Surrogate-model predictions

GaSb(100) (F-43m)/LaCuO2(01-12) (R-3m) stack / ML-estimated r2SCAN+rVV10 / separation work 0.81 J m-2
P63/mmc AgCoO2(0001) on Cm AlGa3N4(010) [wurtzite (11-20)] / ML-estimated r2SCAN+rVV10 / separation work 1.98 J m-2
P6/mmm YB2(10-11) on P3121 GaPO4(0001) / ML-estimated r2SCAN+rVV10 (remark: this method failed a lab check: work of separation) / separation work 2.68 J m-2
YAlO3(001) (Pnma)/RbDyO2(10-14) (R-3m) stack / ML-estimated r2SCAN+rVV10 / separation work 1.19 J m-2